{"compound": "Ba19Zn9SiAg4O32", "space_group": "R-3", "system": "O vacancy", "method": "ML-hybrid DFT (HSE06)", "remark": "further charges may be stable", "(0/+) thermodynamic transition level above the valence band edge [eV]": 1.98}
{"compound": "Bi7Ta3O18", "space_group": "P1", "system": "W_Ta", "method": "ML-r2SCAN with HSE06 band edges", "remark": "further charges may be stable", "(0/+) thermodynamic transition level above the valence band edge [eV]": 2.78}
{"compound": "Ba2ScTaO6", "space_group": "Fm-3m", "system": "N on O's site", "method": "ML-DD-RSH-CAM", "remark": "further charges may be stable", "(0/+) thermodynamic transition level above the valence band edge [eV]": 2.21}
{"compound": "C", "space_group": "Fd-3m", "system": "H_i", "method": "ML-r2SCAN with HSE06 band edges", "remark": "further charges may be stable", "(0/+) thermodynamic transition level above the valence band edge [eV]": 1.48}
{"compound": "MgBeSn2As4", "space_group": "I-4", "system": "Ti_Be", "method": "ML-hybrid DFT (HSE06)", "remark": "further charges may be stable", "(0/+) thermodynamic transition level above the valence band edge [eV]": 0.84}
{"compound": "MgCd2ZnS4", "space_group": "I-4", "system": "In on Cd's site", "method": "ML-r2SCAN+rVV10 with HSE06 band edges", "remark": "further charges may be stable", "(0/+) thermodynamic transition level above the valence band edge [eV]": 2.85}
{"compound": "SrMg2(AsO4)2", "space_group": "P21/c", "system": "Mg_Sr", "method": "ML-r2SCAN with HSE06 band edges", "remark": "further charges may be stable", "(0/+) thermodynamic transition level above the valence band edge [eV]": 1.24}
{"compound": "Mg2Hf3O8", "space_group": "P63mc", "system": "Cr_Mg", "method": "ML-hybrid DFT (HSE06)", "remark": "further charges may be stable", "(0/+) thermodynamic transition level above the valence band edge [eV]": 4.01}
{"compound": "KGdSiS4", "space_group": "P21", "system": "Sr_Gd", "method": "ML-hybrid DFT (HSE06)", "remark": "further charges may be stable", "(0/+) thermodynamic transition level above the valence band edge [eV]": 0.57}
{"compound": "CaMg2N2", "space_group": "P-3m1", "system": "C_N", "method": "ML-hybrid DFT (HSE06)", "remark": "further charges may be stable", "(0/+) thermodynamic transition level above the valence band edge [eV]": 0.62}
{"compound": "Hf2ON2", "space_group": "I4/mmm", "system": "Nb_Hf", "method": "ML-hybrid DFT (HSE06)", "remark": "further charges may be stable", "(0/+) thermodynamic transition level above the valence band edge [eV]": 2.46}
{"compound": "KBaYSi2S7", "space_group": "P21/c", "system": "P on Si's site", "method": "ML-hybrid DFT (HSE06)", "remark": "further charges may be stable", "(0/+) thermodynamic transition level above the valence band edge [eV]": 2.52}